Approximate values from a learned model for possibly hypothetical materials (not simulated directly):

## Na (110) on top of SrF<sub>2</sub> (110) (fluorite type)
ML-r²SCAN+rVV10 with HSE06 band edges results
n-type barrier height: 1.81 eV

## NiAl (110) on top of KTaO<sub>3</sub> (110) (cubic perovskite type)
ML-r²SCAN+rVV10 with HSE06 band edges results
n-type barrier height: -0.42 eV

## NiAl (110) on top of YF<sub>3</sub> (111) (β-YF3 type)
ML-r²SCAN+rVV10 with HSE06 band edges results
n-type barrier height: 3.73 eV

## CuZn (110) on top of BaF<sub>2</sub> (110) (fluorite type)
ML-r²SCAN+rVV10 with HSE06 band edges results
n-type barrier height: 3.69 eV

## TiN (001) on top of AlF<sub>3</sub> (10−10) (rhombohedral trifluoride type)
ML-r²SCAN+rVV10 with HSE06 band edges results
n-type barrier height: 1.82 eV

## TiN (001) on top of HfO<sub>2</sub> (001) (tetragonal zirconia structure)
ML-r²SCAN+rVV10 with HSE06 band edges results
n-type barrier height: 1.25 eV

## Rh(111) on La2O3(0001) (A-type sesquioxide structure)
ML-r²SCAN+rVV10 with HSE06 band edges results
n-type barrier height: 2.63 eV

## In(101) on BaWO4(101) (scheelite structure)
ML-r²SCAN+rVV10 with HSE06 band edges results
n-type barrier height: 2.24 eV